Estimated by a model fitted to DFT

According to estimated r2SCAN+rVV10, P63/mmc Ru(0001) on I4/mmm Hf3Te2(001) has an interface separation energy of 1.5 J/m^2.

According to estimated r2SCAN+rVV10, P43212 ZnP2 (001) covered by Pmc21 ScAlN2 (110) [wurtzite (10-10)] has an interface separation energy of 1.6 J/m^2.

According to estimated r2SCAN+rVV10, Fm-3m PtSn2 (111) covered by Fm-3m Cu (111) has an interface separation energy of 1.9 J/m^2.

At the estimated r2SCAN+rVV10 level, a CuPd (110) coating on W2B (101) (remark: this method has passed no lab check, and failed one on pairs that react) shows a work of interfacial separation per unit area of 4.3 J/m^2.

At the estimated r2SCAN+rVV10 level, I4/mcm Ta5Si3 (101) covered by P4/mbm Hf3Ge2 (110) shows an interface separation energy of 4.2 J/m^2.

At the estimated r2SCAN+rVV10 level, Pmmn Ag3Sn(021) on P63/mmc Hf(10-11) shows an interface separation energy of 3 J/m^2.

According to estimated r2SCAN+rVV10, TiAl(101) on IrO2(101) (rutile structure) (remark: this method has passed no lab check, and failed one on pairs that react) has a work of interfacial separation per unit area of 5.2 J/m^2.

According to estimated r2SCAN+rVV10, P6/mmm MgB2 (0001) covered by P-6m2 MoP (10-11) has an interface separation energy of 4.3 J/m^2.

According to estimated r2SCAN+rVV10, P63/mcm Zr5Si3(10-10) on P63/m PrBr3(10-11) (remark: this method failed a lab check: work of separation) has an interface separation energy of 1.5 J/m^2.

At the estimated r2SCAN+rVV10 level, Pbam Bi2Al4O9 (010) covered by P4/mmm FePt (100) (remark: this method failed a lab check: work of separation) shows an interface separation energy of 1 J/m^2.

According to estimated r2SCAN+rVV10, Pnma GeS (100) covered by Fm-3m HfN (100) (remark: this method failed a lab check: work of separation) has an interface separation energy of 1.2 J/m^2.

At the estimated r2SCAN+rVV10 level, P63mc BeO (11-20) covered by Pm-3m Pd3Sn (111) (remark: this method failed a lab check: work of separation) shows an interface separation energy of 0.6 J/m^2.

At the estimated r2SCAN+rVV10 level, P-6m2 TaN (10-11) covered by Pm-3m NbIr3 (110) shows an interface separation energy of 5.5 J/m^2.

According to estimated r2SCAN+rVV10, Pm-3m ScPt (110) covered by I41/amd YSi2 (001) has an interface separation energy of 2.3 J/m^2.

According to estimated r2SCAN+rVV10, Pnma BiCuS2(001) on R-3m Ba3Nb2O8(01-12) has an interface separation energy of 0.6 J/m^2.

According to estimated r2SCAN+rVV10, Cr(110) on HfSi2(101) (C49 structure) (remark: this method has passed no lab check, and failed one on pairs that react) has a work of interfacial separation per unit area of 3.6 J/m^2.